Predictions of a model fitted to DFT for known or invented materials (not calculations)

We ran ML-RPBE on a (001) slab of Ni$_{5}$Rh$_{3}$ (I$\bar{4}$m2, tetragonal) and found that its RPBE adsorption energy of H is -0.4 eV.

We ran ML-r²SCAN+rVV10 on a neutral silver vacancy defect (VAg) in Cs$_{6}$Ag$_{3}$Nb$_{2}$SbTe$_{12}$ (Fddd, orthorhombic) (Ag-rich growth conditions) and found that its defect formation enthalpy ΔH$_{f}$ is 1.1 eV.

We ran ML-r²SCAN+rVV10 with HSE06 band edges on the Pbcm CaNb$_{2}$O$_{4}$ (010)/P4/nmm ThOS (001) heterointerface and found that its valence band offset (CaNb$_{2}$O$_{4}$ relative to ThOS) is 2.1 eV.

We ran ML-r²SCAN with HSE06 band edges on V on Mg's site in Mg2V2O7 (P-3) (remark: further charges may be stable) and found that its (0/-) acceptor level above the valence band is 3.8 eV.

We ran ML-r2SCAN on MgCdSi$_{3}$Br$_{6}$Cl$_{7}$ (P$\bar{1}$, triclinic) and found that its isotope-pure κ$_{ph}$ at room temperature, averaged over directions (BTE, r2SCAN) is 0.4 W/(m K).

When the (010) surface of La3Ni2 (Pnnm) is calculated with ML-r2SCAN, the surface energy is 0.8 J/m2.

We ran ML-r2SCAN on Cr in the Au matrix (T = 500 K) and found that its grain boundary segregation free energy is -0.1 eV.

We ran ML-r2SCAN on a V/ZnTe (110) stack and found that its interfacial energy σ is 0.9 J/m2.

When Na in the Au matrix (T = 800 K) is calculated with ML-r2SCAN, the grain boundary segregation free energy is -0.2 eV.

We ran an ML model of a dielectric-dependent hybrid + spin-orbit coupling on KNbO3/K0.5Ag0.5TaO3 on SrTiO3(001) (remark: this method failed a lab check) and found that its conduction band offset (K$_{0.5}$Ag$_{0.5}$TaO$_{3}$ relative to KNbO$_{3}$) is 0.8 eV.

We ran ML-r2SCAN on amorphous As80Mg20 oxide (remark: a learned potential made the glass) and found that its predicted bandgap energy with band tails included is 3.2 eV.

When Rb$_{3}$K$_{2}$CuAs$_{2}$ (R$\bar{3}$m, rhombohedral) is calculated with ML-HSE06, the predicted band-gap energy is 1.5 eV.